Estimates from a network trained on simulations for real and hypothetical materials.

When tetragonal LaCoGa5 (#123) is calculated with ML-r²SCAN, the lowest plasmon energy is 14.1 eV.

We ran ML-r²SCAN on Rh2ZnSn (Fm-3m) and found that its lowest plasmon energy is 16.9 eV.

We ran ML-r²SCAN on trigonal GaMg2Rh3 (#164) and found that its lowest plasmon energy is 17.8 eV.

When orthorhombic SrAg3Al2 (#74) is calculated with ML-r²SCAN, the lowest plasmon energy is 10.1 eV.

We ran ML-r²SCAN on Mg3Sc12Sb3As4S2 (P-3m1) and found that its lowest plasmon energy is 16.4 eV.

We ran ML-r²SCAN on cubic ScCoPdSn (#216) and found that its lowest plasmon energy is 13.9 eV.

We ran ML-r²SCAN on hexagonal Sc3Rh2Ga3Si (#189) and found that its lowest plasmon energy is 15.3 eV.

We ran ML-r²SCAN on monoclinic Hf3Ti7Si4 (#12) and found that its lowest plasmon energy is 18.2 eV.

We ran ML-r²SCAN on triclinic Zr6WN (#2) and found that its lowest plasmon energy is 16.5 eV.

When orthorhombic As3GaTe2 (#71) is calculated with ML-r2SCAN+rVV10, the lowest plasmon energy is 16.4 eV.

We ran ML-r²SCAN on cubic Al2PtIn (#225) and found that its lowest plasmon energy is 15.8 eV.

We ran ML-r²SCAN on Sc2MnPt (P4/mmm) and found that its lowest plasmon energy is 12.8 eV.